Estimates from a network trained on simulations for known or invented materials (not calculations).

With ML-r2SCAN+U, we obtain for F12NiP2 (Cmce) a shear modulus of 12.7 GPa.